Task: estimate the ML-r2SCAN meta-GGA result for silver indium aluminum selenide (Ag2InAlSe4) (space group I-4).
Answer: average energy of the polar longitudinal-optic modes 26 meV

Task: estimate the ML-r²SCAN+rVV10 and r²SCAN result for La2AlCrS6 (space group P21/c).
Answer: average energy of the polar longitudinal-optic modes 37 meV

Task: estimate the ML-r²SCAN+rVV10 and r²SCAN result for strontium gold selenide (SrAu2Se2) (space group I4_1/amd).
Answer: average energy of the polar longitudinal-optic modes 13 meV

Q: What does ML-r2SCAN meta-GGA give for LaSbSiO6 (space group P-6c2)?
A: The average energy of the polar longitudinal-optic modes is 65 meV.

Q: What does ML-r2SCAN meta-GGA give for TbO2H2Br (space group P-1)?
A: The average energy of the polar longitudinal-optic modes is 39 meV.

Task: estimate the ML-r2SCAN meta-GGA result for sulvanite-type copper vanadium selenide.
Answer: average energy of the polar longitudinal-optic modes 25 meV

Q: What does ML-r²SCAN+rVV10 and r²SCAN give for Sr2CaSe3 (space group P-3m1)?
A: The average energy of the polar longitudinal-optic modes is 28 meV.

Q: What does ML-r2SCAN meta-GGA give for Ba2TiSi4PbO13 (space group Cmce)?
A: The average energy of the polar longitudinal-optic modes is 48 meV.

Task: estimate the ML-r2SCAN meta-GGA result for Ho3CuSnS7 (space group P63).
Answer: average energy of the polar longitudinal-optic modes 31 meV

Q: What does ML-r2SCAN meta-GGA give for BaRa2Hf2ZrO9 (space group P1)?
A: The average energy of the polar longitudinal-optic modes is 65 meV.

Task: estimate the ML-r2SCAN meta-GGA result for AlZn2O2N (space group Cc).
Answer: average energy of the polar longitudinal-optic modes 74 meV

Q: What does ML-r2SCAN meta-GGA give for CaAg2S2 (space group P-3m1)?
A: The average energy of the polar longitudinal-optic modes is 31 meV.

Task: estimate the ML-r2SCAN meta-GGA result for La2S3 (space group Ia-3).
Answer: average energy of the polar longitudinal-optic modes 38 meV

Task: estimate the ML-r2SCAN meta-GGA result for ordered Zn0.8Cd0.2S (space group I-4m2).
Answer: average energy of the polar longitudinal-optic modes 40 meV

Task: estimate the ML-r2SCAN meta-GGA result for Mg3Na2Se3O10 (space group P6_3mc).
Answer: average energy of the polar longitudinal-optic modes 57 meV

Q: What does ML-r2SCAN meta-GGA give for K2As2O5H2 (space group C2/c)?
A: The average energy of the polar longitudinal-optic modes is 44 meV.